# Output of a DFT surrogate

ML-r2SCAN predicts that ScSi12C2 (P-3m1) has a plasma frequency of 2.00 eV.

an ML model of a dielectric-dependent hybrid + spin-orbit coupling gives the β-Ga2O3/β-Ga0.5Al1.5O3 heterojunction, strained to β-Al1.25In0.25Ga0.5O3 (001) (remark: this method failed a lab check) an electron barrier from the first layer into the second of 1.34 eV.

ML-r2SCAN predicts that Ca2VN3 (101) (C2/c) (from the bulk band edges) has an ionization potential of 3.69 eV.

ML-r2SCAN predicts that Zr10Pa3Sb3 (P-62m) has a formation energy of -0.37 eV per atom.